Machine-learning estimates for real and hypothetical materials.

When a GaAs/In0.625Ga0.375As0.1875P0.8125 heterostructure, (110) orientation, at the in-plane lattice constant of InP is calculated with ML-HSE06 with spin–orbit coupling (remark: this method failed a lab check), the conduction band offset Ec(In0.625Ga0.375As0.1875P0.8125) − Ec(GaAs) is 0.18 eV.
When an In0.5Al0.0625Ga0.4375As/GaAs heterostructure, (001) orientation, at the in-plane lattice constant of GaAs is calculated with ML-HSE06 with spin–orbit coupling (remark: this method failed a lab check), the conduction band offset Ec(GaAs) − Ec(In0.5Al0.0625Ga0.4375As) is 0.30 eV.
We ran ML-HSE06 with spin–orbit coupling on an InGaAs (In fraction 0.9375)/GaAsSb (Sb fraction 0.8125) heterostructure, (001) orientation, at the in-plane lattice constant of GaAs (remark: this method failed a lab check) and found that its conduction band offset Ec(GaAs0.1875Sb0.8125) − Ec(In0.9375Ga0.0625As) is 0.78 eV.
We ran ML-HSE06 with spin–orbit coupling on an AlGaP (Al fraction 0.1875)/InGaP (In fraction 0.1875) heterostructure, (001) orientation, at the in-plane lattice constant of In0.0625Al0.9375P (remark: this method failed a lab check) and found that its conduction band offset Ec(In0.1875Ga0.8125P) − Ec(Al0.1875Ga0.8125P) is 0.16 eV.
We ran ML-HSE06 with spin–orbit coupling on InAs0.5P0.5/In0.6875Al0.3125As0.6875P0.3125 on GaSb(001) (remark: this method failed a lab check) and found that its conduction band offset Ec(In0.6875Al0.3125As0.6875P0.3125) − Ec(InAs0.5P0.5) is 0.29 eV.
We ran ML-HSE06 with spin–orbit coupling on a HgZnSe (Hg fraction 0.625)/GaPSb (Sb fraction 0.875) heterostructure, (001) orientation, at the in-plane lattice constant of In0.1875Al0.8125Sb (remark: this method failed a lab check) and found that its conduction band offset Ec(GaP0.125Sb0.875) − Ec(Hg0.625Zn0.375Se) is 0.84 eV.
We ran ML-HSE06 with spin–orbit coupling on an In0.0625Al0.9375As0.3125P0.6875/GaAsSb (Sb fraction 0.0625) heterostructure, (001) orientation, at the in-plane lattice constant of In0.625Al0.375As (remark: this method failed a lab check) and found that its conduction band offset Ec(GaAs0.9375Sb0.0625) − Ec(In0.0625Al0.9375As0.3125P0.6875) is -0.22 eV.
When a SiGe (Ge fraction 0.28125)/SiGe (Ge fraction 0.34375) heterostructure, (110) orientation, at the in-plane lattice constant of InP is calculated with ML-HSE06 with spin–orbit coupling (remark: this method failed a lab check), the conduction band offset Ec(Si0.65625Ge0.34375) − Ec(Si0.71875Ge0.28125) is 0.05 eV.
When a GaSb/In0.75Al0.25As0.75Sb0.25 heterostructure, (110) orientation, at the in-plane lattice constant of GaSb is calculated with ML-HSE06 with spin–orbit coupling (remark: this method failed a lab check), the conduction band offset Ec(In0.75Al0.25As0.75Sb0.25) − Ec(GaSb) is -0.58 eV.
We ran ML-HSE06 with spin–orbit coupling on Al0.5625Ga0.4375As0.8125P0.1875/Ge0.96875Sn0.03125 on GaAs(001) (remark: this method failed a lab check) and found that its conduction band offset Ec(Ge0.96875Sn0.03125) − Ec(Al0.5625Ga0.4375As0.8125P0.1875) is -0.19 eV.
When a ZnCdSe (Zn fraction 0.3125)/InGaP (In fraction 0.4375) heterostructure, (110) orientation, at the in-plane lattice constant of Ge is calculated with ML-HSE06 with spin–orbit coupling (remark: this method failed a lab check), the conduction band offset Ec(In0.4375Ga0.5625P) − Ec(Zn0.3125Cd0.6875Se) is 0.55 eV.
When a GaSb/AlGaSb (Al fraction 0.8125) heterostructure, (001) orientation, at the in-plane lattice constant of AlP is calculated with ML-HSE06 with spin–orbit coupling (remark: this method failed a lab check), the conduction band offset Ec(Al0.8125Ga0.1875Sb) − Ec(GaSb) is -0.28 eV.